Estimated by a model fitted to DFT

With ML-estimated r2SCAN+rVV10, we obtain for R-3m B13C2(0001) on P63/mmc V2GaC(0001) an interface separation energy of 5.45 J/m2.
With ML-estimated r2SCAN+rVV10, we obtain for tetragonal CuGaSe<sub>2</sub>(110) covered by cubic TiW(110) [bcc (110)] (remark: this method failed a lab check: work of separation) an interface separation energy of 2.65 J/m2.
Calculations on I4/mcm W2B(101) on Fm-3m AgCl(100) with ML-estimated r2SCAN+rVV10 (remark: this method failed a lab check: work of separation) yield an interface separation energy of 1.75 J/m2.
With ML-estimated r2SCAN+rVV10, we obtain for InSe(0001) (P6<sub>3</sub>/mmc) covered by rhombohedral Ti<sub>8</sub>C<sub>5</sub>(0001) (remark: this method failed a lab check: work of separation) an interface separation energy of 2.55 J/m2.
With ML-estimated r2SCAN+rVV10, we obtain for rhombohedral Ni<sub>3</sub>C(10-14) covered by γ-Ni(110) an interface separation energy of 4.2 J/m2.
With ML-estimated r2SCAN+rVV10, we obtain for full-Heusler Co<sub>2</sub>FeGa(111) covered by tetragonal HfSiS(001) an interface separation energy of 1.93 J/m2.
Calculations on cubic InP(110) covered by orthorhombic CuSe<sub>2</sub>(010) with ML-estimated r2SCAN+rVV10 (remark: this method failed a lab check: work of separation) yield an interface separation energy of 0.49 J/m2.
With ML-estimated r2SCAN+rVV10, we obtain for Fm-3m BaO(100) on C2/m In2Si2O7(110) an interface separation energy of 1.16 J/m2.
With ML-estimated r2SCAN+rVV10, we obtain for cubic TiW(110) [bcc (110)] covered by cubic Nb<sub>3</sub>Sn(110) an interface separation energy of 4.73 J/m2.
With ML-estimated r2SCAN+rVV10, we obtain for zinc-blende BN(100) covered by tetragonal RbAlF<sub>4</sub>(001) an interface separation energy of 0.4 J/m2.
Calculations on orthorhombic LaRh(010) covered by tetragonal Pt<sub>2</sub>Si(101) with ML-estimated r2SCAN+rVV10 yield an interface separation energy of 2.52 J/m2.
Calculations on TaN(11-20) (P-62m) covered by orthorhombic YGe<sub>3</sub>(010) with ML-estimated r2SCAN+rVV10 yield an interface separation energy of 2.86 J/m2.